These calculated values have been blurred a little, so none is exact.

The approximate HSE06 prediction for the E_mig within the (0 0 1) plane of Be diffusing interstitially in bulk 2H-tungsten(IV) selenide (P6_3/mmc, q = +2) is 1.14 eV.
For Br diffusing interstitially in corundum aluminum(III) oxide (R-3c, q = -1), we find the approximate HSE06 migration barrier in all three dimensions to be 1.64 eV.
The E_mig within the (0 0 1) plane obtained with approximate HSE06 for Mg migration by the vacancy mechanism in YOF (R-3m, rhombohedral, on Y's site, paired with a vacancy of Y, charge -4) (remark: 1 of the search's elastic bands or relaxations gave no result, which could hide a lower path; The guest and the vacancy have formal charges of one sign, so they may repel, and be kept together only by the definition) is about 2.50 eV.
Our approximate r²SCAN estimate of the migration barrier in all three dimensions for Zn diffusing interstitially in ordered zinc-blende Si0.5Ge0.5 (F-43m, q = 0) is about 1.2 eV.
The migration barrier in all three dimensions that approximate HSE06 assigns to O diffusing interstitially in zinc-blende ZnTe (F-43m, q = -2) is about 1.52 eV.
The approximate r²SCAN prediction for the E_mig along [0 1 0] of Ge migration by the vacancy mechanism in Ga2O3 (C2/m, β-phase, on Ga's site, paired with a vacancy of Ga, charge -2) is 2.9 eV.
Modelling Te migration by the vacancy mechanism in InGaAs2 (P-4m2, ordered zinc-blende, on As's site, paired with a vacancy of As, charge +2) (remark: The guest and the vacancy have formal charges of one sign, so they may repel, and be kept together only by the definition; In r2SCAN, at the highest saddle, a mostly filled level lies 0.22 eV above the host's conduction edge, so with that method's gap the defect may not hold this charge there) with approximate HSE06, one finds that the E_mig within the (0 0 1) plane is about 2.38 eV.
The E_mig within the (0 0 1) plane that approximate r²SCAN assigns to diffusion of the Mo_Ta-V_Ta complex in WC-type tantalum(III) nitride (P-6m2) is about 3.6 eV.
If approximate r²SCAN is used for La diffusing interstitially in orthorhombic disilicon dinitride oxide (Cmc2_1, q = +3), the resulting E_mig along [0 0 1] is 1.69 eV.
For F diffusing interstitially in rutile germanium(IV) oxide (P4_2/mnm, q = +1), we find the approximate r²SCAN E_mig along [1 -1 0] to be 2.17 eV.
System: diffusion of the S_N-V_N complex in hexagonal boron nitride (P6_3/mmc, q = +2) (remark: The guest and the vacancy have formal charges of one sign, so they may repel, and be kept together only by the definition; At the highest saddle the closed shell isn't the lowest electronic state); functional: approximate HSE06; migration barrier in all three dimensions: about 5.27 eV.
Turning to Mo diffusing interstitially in zinc-blende gallium monoarsenide (F-43m, q = +2, unpaired electrons: 2) (remark: If the spin changes on the way, to 4 unpaired electrons, the barrier in r2SCAN could be as low as 1.17 eV; If the spin changes on the way, to 4 unpaired electrons, the barrier in HSE06 could be as low as 1.20 eV), the approximate HSE06 migration barrier in all three dimensions amounts to 2.09 eV.
Our approximate HSE06 estimate of the E_mig along [0 1 0] for diffusion of the Cl_O-V_O complex in β-gallium sesquioxide (C2/m, q = +1) is 4.01 eV.
Turning to Cu diffusing interstitially in zircon-type hafnium(IV) silicate (I4_1/amd, q = +2, unpaired electrons: 1), the approximate r²SCAN E_mig along [0 0 1] amounts to about 0.59 eV.
Question: For He diffusing interstitially in zinc-blende gallium monophosphide (F-43m, q = 0), what is the migration barrier in all three dimensions in approximate r²SCAN? Answer: about 0.56 eV.
Property: E_mig along [0 0 1]; system: La migration by the interstitial mechanism in Si3N4 (P63/m, β-phase, charge +3); approximate HSE06 value: about 0.3 eV.
Note on Al diffusing interstitially in diamond-cubic carbon (Fd-3m, q = +1): migration barrier in all three dimensions with approximate r²SCAN is 0.97 eV.
